Approximate values: calculated results with some random noise added.

Estimated impurity segregation energy from the bulk for the indium impurity occupying silicon site 8 in plane 4, surrounded by 4 Si, at an amorphous Ti<sub>0.50</sub>Si<sub>0.50</sub> contact on silicon (wide sample 9) (approximate HSE06 + spin-orbit coupling): -1.0 eV.
Note that the approximate r2SCAN (Ansatz, on VASP's structure, k points: 4) impurity segregation energy from the bulk for the S dopant occupying void site 1, surrounded by 4 Ti, 2 Ge and 1 Si atoms, in the film of amorphous-Ti<sub>0.62</sub>(Si,Ge)0.38-on-Si<sub>0.5</sub>Ge<sub>0.5</sub> contact sample 4 is about -2.5 eV.
Property: impurity segregation energy from the bulk; system: Sn for Si in the film (site 10, with 4 Ti and 3 Si as neighbours) at a contact of amorphous Ti0.50Si0.50 on Si, wide sample 10; approximate HSE06 + spin-orbit coupling value: about -0.5 eV.
For reference, the approximate r2SCAN (VASP, relaxed) impurity segregation energy from the bulk for substitutional Ga on Si site 2 (1 Ge and 3 Si neighbors) in layer 3 of the a-Ti<sub>0.33</sub>(Si,Ge)0.67/Si<sub>0.5</sub>Ge<sub>0.5</sub> interface (sample 4) is -0.5 eV.
Result for Sn for Si in plane 2 (site 1, with 4 Si as neighbours) at a contact of amorphous Mo0.33Si0.67 on Si, sample 2, approximate r2SCAN (VASP, unrelaxed, k points: 2, spin orbit: False) level, impurity segregation energy from the bulk: -0.16 eV.
Approximate r2SCAN (VASP, relaxed) impurity segregation energy from the bulk for B substituting for Si on the film side of the interface between Si and amorphous Ti<sub>0.50</sub>Si<sub>0.50</sub> (sample 1, site 5, coordinated by 5 Ti and 3 Si): about -0.24 eV.
Note on Sn for Si in plane 1 (site 1, with 3 Ti, 2 Ge and 1 Si as neighbours) at a contact of amorphous Ti0.62(Si,Ge)0.38 on Si0.5Ge0.5, sample 3: impurity segregation energy from the bulk with approximate r2SCAN (Ansatz, on VASP's structure, k points: 4, spin orbit: False) is -0.50 eV.
At the approximate HSE06 + spin-orbit coupling level, the impurity segregation energy from the bulk for a-Ti<sub>0.50</sub>(Si,Ge)0.50/Si<sub>0.5</sub>Ge<sub>0.5</sub> (contact sample 6, dopant: Sb on Ge, plane 4, site 3, NN: 1 Ge, 3 Si) is -0.8 eV.
For the impurity segregation energy from the bulk for the Al-doped a-Ti<sub>0.33</sub>(Si,Ge)0.67/Si<sub>0.5</sub>Ge<sub>0.5</sub> contact (sample 4, dopant on Ge site 4 in plane 3, next to 1 Ti, 1 Ge and 3 Si), the approximate HSE06 (VASP, unrelaxed) value is -0.62 eV.
Modelling sulfur incorporated in the film on the Si site surrounded by 2 Ti and 4 Si atoms (site 1) in wide sample 4 of silicon contacted with amorphous Ti<sub>0.50</sub>Si<sub>0.50</sub> with approximate r2SCAN (Ansatz, on VASP's structure, force limit: 0.015), one finds that the impurity segregation energy from the bulk is about -3.07 eV.
Within the approximate HSE06 + spin-orbit coupling approximation, the impurity segregation energy from the bulk for Sb_Si at the a-Co<sub>0.50</sub>Si<sub>0.50</sub>/Si contact (sample 1, plane 2, site 2, neighbours: 1 Co, 4 Si) takes the value -0.80 eV.
As for the Al-on-Si substitution with 1 Ti, 2 Ge and 2 Si neighbours at the a-Ti<sub>0.50</sub>(Si,Ge)0.50-on-Si<sub>0.5</sub>Ge<sub>0.5</sub> contact (layer 1, site 2, sample 9), the impurity segregation energy from the bulk with approximate HSE06 + spin-orbit coupling comes out at -1.0 eV.
